Properties predicted by machine learning for real and hypothetical materials (not first-principles results):

| Crystal | Space group | Method | Wavelength of the reflectance dip [nm] |
|---|---|---|---|
| MgTa2CoPdW | Pm, monoclinic | ML-DFT-r2SCAN | 471 |
| Sc2Mn3Pt3 | Pmmm, orthorhombic | ML-DFT-r2SCAN | 477 |
| Ti3Au11 | Immm, orthorhombic | ML-DFT-r2SCAN | 477 |
| PtRuSr | P-62m, hexagonal | ML-DFT-r2SCAN | 462 |
| Hf2NiB2 | Cmmm, orthorhombic | ML-DFT-r2SCAN | 577 |
| YPdCu | P-6m2, hexagonal | ML-DFT-r2SCAN | 585 |
| Ta2AgBPt2Se3 | P63/mmc | ML-r2SCAN+rVV10 | 552 |
| Zr6Ta2C7 | C2/c, monoclinic | ML-DFT-r2SCAN | 506 |
| Pt6Mg6O | Fd-3m, cubic | ML-DFT-r2SCAN | 557 |
| Ca8RhAu2 | C2/m, monoclinic | ML-DFT-r2SCAN | 508 |
| La6Ru2IrAu | R3, rhombohedral | ML-DFT-r2SCAN | 509 |
| Sb3Te2S | C2/m | ML-r2SCAN+rVV10 | 590 |
| Nb2TiAl3 | P63/mmc, hexagonal | ML-DFT-r2SCAN | 496 |
| Sc2TiSn | P63/mmc, hexagonal | ML-DFT-r2SCAN | 474 |
| Co2Zn3Sb4 | C2/c | ML-r2SCAN+rVV10 | 514 |
| MgTiTa2N4 | P4/mmm, tetragonal | ML-DFT-r2SCAN | 406 |
| CdSnAs2 | I-42d | ML-r2SCAN+rVV10 | 491 |
| Ce3Nb2Ga6Ag3Pt6 | P-3m1 | ML-DFT-r2SCAN | 473 |
| Mg2Ti3N3 | P-3m1 | ML-DFT-r2SCAN | 465 |
| Sc2Mg2Cu15 | R-3m, rhombohedral | ML-DFT-r2SCAN | 475 |
| ZrPa2Te3As3 | Immm, orthorhombic | ML-DFT-r2SCAN | 512 |
| Ba6Cr2Zn | P-31m, trigonal | ML-DFT-r2SCAN | 468 |
| NdSr3Y | Pm-3m, cubic | ML-DFT-r2SCAN | 481 |
| HfZr2RhAu2Ni3 | Amm2, orthorhombic | ML-DFT-r2SCAN | 550 |
| Pt8Cu | I4/mmm, tetragonal | ML-DFT-r2SCAN | 470 |
| Ti3AuN | Pm-3m, cubic | ML-DFT-r2SCAN | 519 |
| Y3AmGe3 | R3c | ML-DFT-r2SCAN | 523 |
| Ti5Cr2C7 | P-1 | ML-DFT-r2SCAN | 543 |
| Au5Rh6Cu | Cmmm, orthorhombic | ML-DFT-r2SCAN | 455 |
| Sc3Al10Zn15Cu2 | R3, rhombohedral | ML-DFT-r2SCAN | 550 |
| MgRhAl2 | P4/mmm, tetragonal | ML-DFT-r2SCAN | 467 |
| ThPTe | R-3m, rhombohedral | ML-r2SCAN+rVV10 | 647 |